Neural-network predictions for possibly hypothetical materials:

1. Cs4SnGeTe4 (P321): ML-r2SCAN+rVV10 hole effective mass mh* 2.97 m₀
2. Pr2Ti3O8Br2 (Pbcn): ML-r2SCAN meta-GGA hole effective mass mh* 2.46 m₀
3. Al2AsTe4 (P4/nnc): ML-r2SCAN meta-GGA hole effective mass mh* 0.64 m₀
4. BaMnCl4 (R3): ML-r2SCAN+U+rVV10 hole effective mass mh* 8.2 m₀